Please note that all values here are machine-learned estimates of the indicated method's results, not actual calculations or measurements. Some random noise has been added.

Q: What is the ML-estimated HSE06 binding energy (separated minus paired, all defects neutral) for the nearest-neighbour configuration of an extra Zn atom between lattice sites and B occupying one Ga site in zinc-blende GaSb? A: 0.4 eV.
Note on interstitial Nb and Si occupying one Zn site in adjacent positions in the ZnS lattice (remark: all defects neutral): defect-defect binding energy with ML-estimated HSE06 is 2.29 eV.
Here the neutral binding energy (referenced to the two isolated neutral defects, positive if pairing is favoured) for the Co_i defect in the first coordination shell of the Ru_Zn substitutional defect in zinc-blende ZnS is given by ML-estimated HSE06 as about 1.8 eV.
Density functional theory with ML-estimated HSE06 puts the defect-defect binding energy for the nearest-neighbour pair of Au at an interstitial site and P at a site normally held by N in GaN (P63mc) (remark: all defects neutral) at 0.6 eV.
ML-estimated HSE06 predicts the pair dissociation energy (energy needed to split the neutral pair into isolated neutral defects) for the nearest-neighbour pair of interstitial Cu and the Fe-on-Hf substitution in polar orthorhombic HfO2 to be 5.91 eV.
Result for one Mo atom in an interstitial position and one vanadium atom in place of a host Mo atom in adjacent positions in the MoS2 (P63/mmc) lattice, ML-estimated HSE06 level, neutral complex binding energy: 1.3 eV.
With exchange and correlation described by ML-estimated HSE06, the pair binding strength (energy by which the neutral pair lies below its separate neutral constituents) for a pair of adjacent defects in bixbyite Y2O3 comprising the S-on-O substitution and one vanadium atom in place of a host Y atom is 0.98 eV.
The neutral-pair binding energy that ML-estimated HSE06 assigns to substitutional Ag on the Hf site directly beside one Zr atom in an interstitial position in polar orthorhombic HfO2 is about 9.5 eV.
What does ML-estimated HSE06 give for the complex binding energy (sum of the two neutral formation energies minus that of the neutral pair) of substitutional Ru on the Ge site and the Si-on-O substitution side by side in rutile GeO2? 1.4 eV.
Next is a defect pair in bixbyite In2O3 with Ba substituting for In next to Au substituting for In, where ML-estimated HSE06 puts the pair binding strength (energy by which the neutral pair lies below its separate neutral constituents) at 0.44 eV.
For a system consisting of a complex of one Se atom in place of a host O atom and the N_O substitutional defect at nearest-neighbour separation in bixbyite In2O3, the ML-estimated HSE06 neutral binding energy (referenced to the two isolated neutral defects, positive if pairing is favoured) is 1.1 eV.
The value we adopt for the ML-estimated HSE06 defect binding energy (pair and separate parts all uncharged, positive means bound) of P substituting for Al directly beside an interstitial Ru atom in θ-Al2O3 is 2.3 eV.
Using ML-estimated HSE06, we find that the pair binding energy for an interstitial vanadium atom as a nearest neighbour of one Sb atom in place of a host Hf atom in HfSiO4 (I41/amd) (remark: all defects neutral) is 2.3 eV.
The value we adopt for the ML-estimated HSE06 neutral-pair binding energy (positive when the pair is more stable than its separate neutral parts) of the nearest-neighbour configuration of an empty Ca lattice site and Ta at a site normally held by Ca in fluorite CaF2 is 7.95 eV.
The ML-estimated HSE06 functional places the pair binding energy for interstitial Zn and the Co_i defect side by side in bulk 2H-MoS2 (remark: all defects neutral) at 0.9 eV.
ML-estimated HSE06 predicts the binding energy (cost of moving the two defects far apart, all species neutral) for vanadium substituting for Hf directly beside a vacancy on the Hf sublattice in HfSiO4 to be 4.8 eV.
